compound & space group & theory & result \\
\hline
ScAu$_2$ & I4$_1$/amd, tetragonal & ML-DFT (r2SCAN) & Debye characteristic temperature 248 K \\
La$_2$CoSiO$_6$ & P2$_1$/c, monoclinic & ML-r2SCAN+U & F$_{vib}$(298 K) 37 meV per atom \\
AuSiNS & P2$_1$/c, monoclinic & ML-hybrid DFT (HSE06) & estimated min. direct gap (incl. SOC) 2.30 eV \\
Mg$_2$ZnAs$_2$ & P3m1, trigonal & ML-DFT (r2SCAN) & electron effective mass along c 0.30 m0 \\